Estimates, from a fitted model

Columns: ML-estimated shear wave velocity [km/s]; ML-estimated Debye θ [kelvin]
Ce₃Ga₀.₉₇Al₀.₀₃N₀.₉₅: 2.34 240
Ti₀.₉₆Ta₀.₀₄B₁.₉₇: 7.3 1150
Ho₂H₆Os: 2.55 356
TiZrSb: 2.68 283
Sr₂MgSb₂: 2.20 226
BSTi₂ [P6₃/mmc, #194]: 4.98 650